orthorhombic BiMgBa2Sb (Cmc21), substitutional Tm on the Ba site by ML-HSE06 hybrid DFT (remark: further charges may be stable; 4f levels left out) -> transition level above valence band (+1/0) 1.2 eV
monoclinic CdSbP (C2), substitutional C on the P site by ML-r²SCAN+rVV10 with HSE06 band edges (remark: further charges may be stable) -> transition level above valence band (+1/0) 0.1 eV
triclinic Al12TiTa3 (P1) by ML-r2SCAN meta-GGA -> bulk modulus 132 GPa
HI6Cl (P21/c), I migration by the interstitial mechanism, charge: -1, path: the easiest by ML-HSE06 on a learned potential's paths -> migration barrier 0.3 eV
monoclinic SmLiP4O12 (C2/c) by ML-HSE06 hybrid DFT (remark: 4f levels left out) -> estimated band gap 8.0 eV
InxGa1−xP (x = 0.4375)/In0.625Ga0.375As0.75P0.25 heterojunction, (001) orientation, at the in-plane lattice constant of AlAs0.5625P0.4375 by ML-HSE06+SOC (remark: this method failed a lab check) -> hole barrier from the first layer into the second -0.6 eV
AlGaAs2(001) with a PdAs2 overlayer by ML-r2SCAN meta-GGA -> interface energy 1.0 J/m²
monoclinic VPtTe2 (P21/c), (001) surface plane by ML-r²SCAN+rVV10 -> work function 4.6 eV
La3ScTa4C32 (I4/m), (001) surface by ML-r2SCAN meta-GGA -> work function 4.3 eV
cubic Cu7ScO12 (Im-3) by ML-r²SCAN and PBEsol+U -> electronic permittivity 28
hexagonal Ga3ZnMg3Si2 (P-62m) by ML-r2SCAN meta-GGA -> bulk modulus 70 GPa
monoclinic Au2PdNiBa8 (P2/m) by ML-r2SCAN meta-GGA -> plasma frequency 1.8 eV
triclinic ZnPa2Sr3N6 (P-1), (001) surface plane by ML-r2SCAN meta-GGA -> surface energy 0.8 J/m2
amorphous Al79Mg21 oxide by ML-r2SCAN meta-GGA (remark: a learned potential made the glass) -> formation energy -3.1 eV/atom
monoclinic Sn3PdCa3 (C2/m), (100) surface plane by ML-r2SCAN meta-GGA -> surface energy 0.7 J/m2
tetragonal Ti3ZrRb16Te16 (I4/m) by ML-r²SCAN+rVV10 (remark: without LO-TO splitting) -> highest zone-center phonon frequency 274 cm-1